Estimates for ideal, clean interfaces

- IrSi(101) deposited on Ta(100): ML-predicted r²SCAN+rVV10 W_sep 4.59 J/m2